amorphous La0.54Si0.46OxNy (N/(N+O) = 0.35); ML-HSE06 hybrid DFT (remark: a learned potential made the glass); estimated Eg (with band tails) 4.00 eV
orthorhombic RbOsTaPt6 (Imma); ML-HSE06 hybrid DFT; estimated band-gap energy 0.00 eV
orthorhombic K4LiIO6 (Pnma); ML-r2SCAN meta-GGA; conduction-band effective mass 0.61 mₑ
rhombohedral AcUCu5Ge3Rh (R-3); ML-r2SCAN meta-GGA; estimated band-gap energy 0.00 eV
tetragonal xenon difluoride (XeF2) (I4/mmm); ML-r2SCAN and r2SCAN+rVV10; ε(0) 6.47
hexagonal AgSe (P63/mmc), (0001) facet; an ML model of the study of adsorption in HSE06 (starting from r2SCAN's structures); S adsorption energy (HSE06) 0.85 eV
tetragonal zinc silicon arsenide (ZnSiAs2) (I-42d), (211) facet; ML-r2SCAN meta-GGA; IP 5.24 eV
tetragonal Ba3SiS5 (I4/mcm); ML-r2SCAN+rVV10; direction-averaged phonon thermal conductivity of the isotopically pure crystal at 300 K from the Boltzmann transport equation with r2SCAN 0.97 W/m-K
hexagonal Pd3Cu3Sn2 (P-6m2); ML-r2SCAN, quasi-harmonic to first order; r²SCAN orientation-averaged coefficient of linear thermal expansion at 300 K 17.8 ppm/°C
amorphous Si0.2Se0.8; ML-r2SCAN with HSE06's shift (remark: a learned potential made the glass; this method failed a lab check); estimated band gap energy by the Tauc method 1.80 eV
Y2Sc6Nb3Ga2Ge6Ir (C2/m), (110) surface; ML-RPBE; E_ads of COOH (RPBE) -1.99 eV
triclinic CuAlCOCl4 (P-1), copper on the chlorine site (CuCl); ML-HSE06 hybrid DFT (remark: further charges may be stable); charge-state transition level (1-/0) referenced to the VBM 3.39 eV